Machine-learning estimates, not calculations

surrogate HSE06 predicts that one Si atom in place of a host Hf atom directly beside Be substituting for Hf in polar orthorhombic HfO2 has a binding energy, neutral complex from neutral partners of 1.35 eV.
estimated HSE06 predicts that a N_i interstitial beside an extra, interstitial Li atom in 4H-SiC (remark: shallow levels aren't counted) has an energy of the +2/+1 transition above the valence band top of 0.34 eV.
ML-estimated HSE06 predicts that Na substituting for Al next to interstitial Na in α-Al2O3 has a binding energy (positive if they attract) (between neutral defects) of 7.78 eV.